Machine-learning estimates, not calculations

ML-r2SCAN+rVV10 run on P-3m1 PtTe₂ (0001)/P-3m1 PtSe₂ (0001) junction finished: work of interfacial separation = 0.34 J/m2
ML-r2SCAN+rVV10 run on Pmn2₁ Cu₂HgSiS₄ (010)/C2/c Nb₂O₅ (001) junction finished: work of interfacial separation = 0.48 J/m2
ML-r2SCAN+rVV10 run on Im-3m Mo (100)/Cmcm CaSO₄ (001) junction (remark: this method failed a lab check: work of separation) finished: work of interfacial separation = 0.7 J/m2
ML-r2SCAN+rVV10 run on P-6m2 NbN (10-10)/Pm-3m ThRh₃ (111) junction finished: work of interfacial separation = 2.89 J/m2
ML-r2SCAN+rVV10 run on Fm-3m NdTe (100)/Fm-3m VN (100) junction finished: work of interfacial separation = 1.21 J/m2
ML-r2SCAN+rVV10 run on Ca (111)/K-terminated cubic perovskite-structured KMgF₃ (001) interface (remark: this method failed a lab check: a work of adhesion's change between two substrates) finished: work of separation (WoS) = 0.25 J/m2
ML-r2SCAN+rVV10 run on I4/m Ba2CaWO6(001) on R-3m CuFeO2(01-12) finished: work of interfacial separation = 1.6 J/m2
ML-r2SCAN+rVV10 run on Fm-3m YH₂ (110)/P6₃/mmc Co (10-11) junction finished: work of interfacial separation = 2.21 J/m2
ML-r2SCAN+rVV10 run on Pm-3m HfIr3(100) on Cmcm Sr3Sn2O7(100) (remark: this method failed a lab check: work of separation) finished: work of interfacial separation = 2.41 J/m2
ML-r2SCAN+rVV10 run on Imm2 Cu₂SnTe₃ (010)/R-3m B₆P (10-11) junction (remark: this method failed a lab check: work of separation) finished: work of interfacial separation = 1.58 J/m2
ML-r2SCAN+rVV10 run on Pm-3n V3Sb(100) on I41/amd Mo2N(001) finished: work of interfacial separation = 3.75 J/m2
ML-r2SCAN+rVV10 run on P-3m1 Pr₂O₂Se (01-11)/Pnma LaAsTe (001) junction finished: work of interfacial separation = 1.03 J/m2
ML-r2SCAN+rVV10 run on P6₃/mmc Co (10-10)/Fm-3m Cu (100) junction finished: work of interfacial separation = 3.63 J/m2
ML-r2SCAN+rVV10 run on P6₃/mmc Li₃As (10-11)/P4/nmm AcOBr (001) junction finished: work of interfacial separation = 0.28 J/m2
ML-r2SCAN+rVV10 run on Pm-3m TbZn (100)/I4₁md NbP (001) junction finished: work of interfacial separation = 3.55 J/m2
ML-r2SCAN+rVV10 run on R-3c TeO₃ (01-12)/Pm-3m Ca₃SnO (110) junction finished: work of interfacial separation = 4.12 J/m2
ML-r2SCAN+rVV10 run on Fm-3m HoS (100)/I-4 Zr₃Te (110) junction finished: work of interfacial separation = 2.07 J/m2
ML-r2SCAN+rVV10 run on Pm-3m NdZn (110)/P6₃mc CdSe (11-20) junction (remark: this method failed a lab check: work of separation) finished: work of interfacial separation = 1.4 J/m2
ML-r2SCAN+rVV10 run on P2₁/c MoO₂ (10-1)/R-3m RbTbS₂ (10-14) junction (remark: this method failed a lab check: work of separation) finished: work of interfacial separation = 0.56 J/m2
ML-r2SCAN+rVV10 run on Fm-3m Yb (100)/Fd-3m YPt₂ (111) junction finished: work of interfacial separation = 2.82 J/m2
ML-r2SCAN+rVV10 run on Pnnm Ti2Se(010) on Pbcn BiVO4(001) (remark: this method failed a lab check: work of separation) finished: work of interfacial separation = 2.53 J/m2
ML-r2SCAN+rVV10 run on P6₃/mmc Cd (0001)/P6/mmm SrAg₅ (0001) junction finished: work of interfacial separation = 1.72 J/m2
ML-r2SCAN+rVV10 run on P-3m1 Ag₂BaS₂ (0001)/Pna2₁ CdP₂ (100) junction finished: work of interfacial separation = 0.77 J/m2
ML-r2SCAN+rVV10 run on Fm-3m Co (100)/Pca2₁ Bi₂MoO₆ (110) junction (remark: this method failed a lab check: work of separation) finished: work of interfacial separation = 1.17 J/m2